# ML estimates

When a substitutional C impurity at the As site in Ba2AsF (#166) (in the growth limit that most favours this defect) is calculated with ML-r2SCAN with HSE06 band edges (remark: further charges may be stable), the formation energy with the Fermi level at midgap is 2.62 eV.

We ran an ML model of the study of a defect (r2SCAN, against HSE06's band edges, with one trapped carrier's self-interaction removed) on a substitutional Se impurity at the S site in YAgS2 (#166) (remark: further charges may be stable) and found that its defect formation energy E_f (EF at midgap, most favorable chemical potentials) is 0.44 eV.

When an In-on-S antisite defect in CuZn3InS5 (#8) (in the growth limit that most favours this defect) is calculated with ML-r2SCAN+rVV10 with HSE06 band edges (remark: further charges may be stable), the formation energy with the Fermi level at midgap is 2.68 eV.

When a substitutional N impurity at the O site in B2O2S (#8) (in the growth limit that most favours this defect) is calculated with ML-r2SCAN with HSE06 band edges (remark: further charges may be stable), the formation energy with the Fermi level at midgap is 1.03 eV.

We ran ML-r2SCAN+rVV10 with HSE06 band edges on a Se monovacancy in P2Se3 (#12) (in the growth limit that most favours this defect) (remark: further charges may be stable) and found that its formation energy with the Fermi level at midgap is 1.13 eV.

When a substitutional Eu impurity at the Bi site in Bi2O2(SeO3) (#39) (in the growth limit that most favours this defect) is calculated with ML-r2SCAN+rVV10 with HSE06 band edges (remark: further charges may be stable), the formation energy with the Fermi level at midgap is 0.35 eV.

We ran an ML model of the study of a defect (r2SCAN, against HSE06's band edges) on interstitial Pt in ScSe2 (#12) (remark: further charges may be stable) and found that its defect formation energy E_f (EF at midgap, most favorable chemical potentials) is 1.67 eV.

We ran ML-r2SCAN with HSE06 band edges on Be on Nb's site in Cu3NbSe2S2 (Cmm2) (in the growth that favours it most) (remark: further charges may be stable) and found that its formation energy with the Fermi level at midgap is 0.67 eV.

When a Se monovacancy in ZnIn2TeSe3 (#1) (in the growth limit that most favours this defect) is calculated with ML-r2SCAN+rVV10 with HSE06 band edges (remark: further charges may be stable), the formation energy with the Fermi level at midgap is 1.39 eV.

We ran ML-r2SCAN+rVV10 with HSE06 band edges on a substitutional N impurity at the Se site in RbAgSe4 (#19) (in the growth limit that most favours this defect) (remark: further charges may be stable) and found that its formation energy with the Fermi level at midgap is 3.33 eV.

When a substitutional As impurity at the Se site in SnSb2Se5 (#1) is calculated with an ML model of the study of a defect (r2SCAN+rVV10, against HSE06's band edges, with one trapped carrier's self-interaction removed) (remark: further charges may be stable), the defect formation energy E_f (EF at midgap, most favorable chemical potentials) is 0.77 eV.

When a substitutional Pr impurity at the La site in La2Ag2O2TeSe (#99) (in the growth limit that most favours this defect) is calculated with ML-r2SCAN with HSE06 band edges (remark: further charges may be stable), the formation energy with the Fermi level at midgap is -0.03 eV.